Task: estimate the ML-r²SCAN+U result for CuWO4 (P-1).
Answer: electronic dielectric constant 5.0

Q: What does ML-DFT-r2SCAN give for Li4Cu2AlSn2BS10 (P222_1)?
A: The optical dielectric constant calculated with r2SCAN is 5.7.

Task: estimate the ML-DFT-r2SCAN result for LiBiSnSe4 (P4/nnc).
Answer: optical dielectric constant calculated with r2SCAN 9

Task: estimate the ML-r²SCANh result for HfMg6Sn10O28 (P2/m).
Answer: electronic dielectric constant 3.5

Task: estimate the ML-r²SCAN+U+rVV10 and HSE06 result for K4CdBr6 (R-3c).
Answer: electronic dielectric constant 2.9

Task: estimate the ML-HSE06, on the structure from r²SCAN+U result for AlSnP5N2O13 (P-1).
Answer: optical dielectric constant ε∞ calculated with HSE06 2.7

Task: estimate the ML-DFT-HSE06 result for Ti6VO12 (P1).
Answer: electronic dielectric constant 6.6

Q: What does ML-DFT-HSE06 give for K4Co3Tc6RhS18 (P1)?
A: The electronic dielectric constant is 7.8.

Q: What does ML-r²SCAN and r²SCAN+rVV10 give for Cs2Mg3SiAs4 (C222)?
A: The electronic dielectric constant is 6.5.

Task: estimate the ML-DFT-HSE06 result for GaGeInTe (P3m1).
Answer: electronic dielectric constant 13

Task: estimate the ML-DFT-HSE06 result for KGa3Br8 (I-4).
Answer: electronic dielectric constant 3.2

Task: estimate the ML-DFT-HSE06 result for KV2C3N3O9 (P-1).
Answer: electronic dielectric constant 3.1

Q: What does ML-DFT-r2SCAN give for YIrTeS2 (R-3m)?
A: The electronic dielectric constant is 11.

Q: What does ML-DFT-HSE06 give for Bi2Si2O7 (Fd-3m)?
A: The electronic dielectric constant is 5.1.

Q: What does ML-DFT-r2SCAN give for Ba3TeO4 (I4/mmm)?
A: The electronic dielectric constant is 4.7.

Task: estimate the ML-PBEsol+U result for Sr2PtRhO6 (C2/m).
Answer: electronic dielectric constant 13

Task: estimate the ML-DFT-HSE06 result for Cs2Li2Ti2PtF12 (Cmcm).
Answer: electronic dielectric constant 2.4

Task: estimate the ML-DFT-HSE06 result for Sr2Mo3O8 (P-1).
Answer: electronic dielectric constant 4.6

Task: estimate the ML-DFT-r2SCAN result for Ag2MnGeS4 (Pna21).
Answer: optical dielectric constant calculated with r2SCAN 6.3

Task: estimate the ML-r²SCAN and r²SCAN+rVV10 result for RhSeCl (C2/m).
Answer: electronic dielectric constant 9

Task: estimate the ML-r²SCAN and r²SCAN+rVV10 result for W3Se5S5 (P2_1).
Answer: electronic dielectric constant 8

Q: What does ML-r²SCANh give for Ba2AlTeP2N2 (P-1)?
A: The electronic dielectric constant is 5.9.

Q: What does ML-DFT-r2SCAN give for GeC6Sb2H18Cl4 (P2_1/c)?
A: The optical dielectric constant calculated with r2SCAN is 3.2.

Task: estimate the ML-DFT-HSE06 result for Na4NbBiMo4O14 (P2_1).
Answer: electronic dielectric constant 6.6